In0.875Ga0.125As0.25P0.75/AlP heterojunction grown on InP(110) by ML-HSE06 + SOC (remark: this method failed a lab check) => conduction band step from In0.875Ga0.125As0.25P0.75 to AlP 0.13 eV
chalcopyrite SnMgP2, Mg vacancy diffusion, ion charge: 2, path: the easiest by ML-r²SCAN on a learned potential's paths => migration energy ΔEm 1.00 eV
In2Te5 (31-1) in C2/m, monoclinic by ML-r²SCAN+rVV10 => E_surf 0.27 J/m²
RbTiCdAs2 in I-4m2, (100) surface by ML-RPBE => RPBE adsorption energy of OH -1.34 eV
In16HfZr7Si8 (100) in Fm-3m, cubic by ML-DFT-r2SCAN => E_surf 0.59 J/m²
HgFr2O2 (112) in I4/mmm, tetragonal, from the bulk band edges by ML-DFT-HSE06 => ionization potential 4.24 eV
Sc6MoO12 in R-3, (01-12) surface by an ML model of the study of adsorption in HSE06 (starting from r²SCAN's structures) => ΔE_ads(CO) at the HSE06 level -0.49 eV
AlSe2 in P-1 by ML-r²SCAN and r²SCAN+rVV10 => static dielectric constant ε0 8.4
ScYTe3 in C2/m, monoclinic, Sc-on-Y antisite (Sc_{Y}), in the growth that favours it most by ML-r²SCAN+rVV10 with HSE06 band edges (remark: further charges may be stable) => midgap formation energy 0.02 eV
P-3m1 Sc2C(0001) on R-3 NaBiO3(0001) by ML-r²SCAN+rVV10 (remark: this method failed a lab check) => work per unit area to separate the interface into two free surfaces 6.34 J/m²
C7H6AgF3N4O3S (100) in P21, monoclinic, from the bulk band edges by ML-DFT-HSE06 => ionization potential 6.00 eV
Ba2LiCoTe6 in Amm2 by ML-r²SCAN+rVV10 (remark: without LO-TO splitting) => highest Γ-point phonon frequency 271 cm-1